Task: estimate the ML-r2SCAN+rVV10 result for an Os(0001)/CaF2(111) (fluorite structure) stack (remark: this method failed a lab check).
Answer: work of separation 0.5 J/m²

Task: estimate the ML-r2SCAN+rVV10 result for a Hf(0001)/Pt-terminated PtCoO2(0001) (delafossite structure) stack (remark: this method failed a lab check).
Answer: work of separation 6.5 J/m²

Q: What does ML-r2SCAN+rVV10 give for a Zn(0001)/WO3(−101) (monoclinic tungsten trioxide structure) stack (remark: this method failed a lab check)?
A: The work of separation is 0.5 J/m².

Q: What does ML-r2SCAN+rVV10 give for a Mo(110)/TaN(110) (rock salt structure) stack (remark: this method failed a lab check)?
A: The work of separation is 4.6 J/m².

Task: estimate the ML-r2SCAN+rVV10 result for W(110) on YPO4(100) (zircon structure) (remark: this method failed a lab check).
Answer: work of separation 1.0 J/m²

Task: estimate the ML-r2SCAN+rVV10 result for an Al3Sc(111)/HfSi(111) (FeB structure) stack (remark: this method failed a lab check).
Answer: work of separation 2.5 J/m²

Q: What does ML-r2SCAN+rVV10 give for Cu3Au(111) on Mo2N(100) (anti-anatase structure) (remark: this method failed a lab check)?
A: The work of separation is 2.9 J/m².

Q: What does ML-r2SCAN+rVV10 give for Mg(0001) on TiO2(101) (anatase structure) (remark: this method failed a lab check)?
A: The work of separation is 1.1 J/m².

Task: estimate the ML-r2SCAN+rVV10 result for Ba(110) on Hf-ended HfB2(0001) (aluminium diboride structure) (remark: this method failed a lab check).
Answer: work of separation 1.8 J/m²

Task: estimate the ML-r2SCAN+rVV10 result for Tl(0001) on Pd2Si(10−11) (Fe2P structure) (remark: this method failed a lab check).
Answer: work of separation 1.6 J/m²

Q: What does ML-r2SCAN+rVV10 give for Ni(111) on SrMoO3(110) (cubic perovskite structure) (remark: this method failed a lab check)?
A: The work of separation is 2.1 J/m².

Q: What does ML-r2SCAN+rVV10 give for a Fe(110)/YVO4(110) (zircon structure) stack (remark: this method failed a lab check)?
A: The work of separation is 1.4 J/m².

Task: estimate the ML-r2SCAN+rVV10 result for a Rh(001)/CeO2(111) (fluorite structure) stack (remark: this method failed a lab check).
Answer: work of separation 2.0 J/m²

Task: estimate the ML-r2SCAN+rVV10 result for a W(110)/LaScO3(010) (orthorhombic perovskite structure) stack (remark: this method failed a lab check).
Answer: work of separation 1.8 J/m²

Q: What does ML-r2SCAN+rVV10 give for a Li(110)/TaB(111) (CrB structure) stack (remark: this method failed a lab check)?
A: The work of separation is 2.3 J/m².

Q: What does ML-r2SCAN+rVV10 give for an Os(0001)/TaSi2(0001) (C40 structure) stack (remark: this method failed a lab check)?
A: The work of separation is 5.5 J/m².